# Surrogate-model predictions for materials that may not exist

When amorphous In39La35Bi26 oxide is calculated with ML-DFT (r2SCAN) (remark: a learned potential made the glass), the low-frequency dielectric constant is 21.
When amorphous Hf72Ba15Si13 oxide is calculated with ML-DFT (r2SCAN) (remark: a learned potential made the glass), the low-frequency dielectric constant is 15.
We ran ML-DFT (r2SCAN) on a-SiPOxNy (Si:P = 52:48, O:N = 80:20) (remark: a learned potential made the glass) and found that its low-frequency dielectric constant is 4.8.
We ran ML-DFT (r2SCAN) on a-Si0.56Li0.3Al0.14O1.48 (remark: a learned potential made the glass) and found that its low-frequency dielectric constant is 5.6.